Values estimated by a neural network for materials that may not exist (not simulated directly).

## Mo<sub>3</sub>Lu/a-Al<sub>2</sub>O<sub>3</sub>
ML-r2SCAN results
remark: a learned potential made the glass; this method failed a lab check
effective work function of the metal on the dielectric: 3.57 eV

## In0.1875Ga0.8125As/Zn0.8125Mg0.1875S0.75Te0.25 on ZnS0.5Te0.5(110)
ML-HSE06 + spin-orbit coupling results
remark: this method failed a lab check
valence-band edge of In<sub>0.1875</sub>Ga<sub>0.8125</sub>As above that of Zn<sub>0.8125</sub>Mg<sub>0.1875</sub>S<sub>0.75</sub>Te<sub>0.25</sub>: 0.83 eV